# Learned estimates of DFT results (not first-principles results)

At the ML-r²SCAN level, Ir3Ti/HfSiO4 (remark: a learned potential made the glass; this method failed a lab check) shows an effective work function of 4.71 eV.
According to ML-r²SCAN, Cd3Os/Al2O3 (remark: a learned potential made the glass; this method failed a lab check) has an effective work function of 3.85 eV.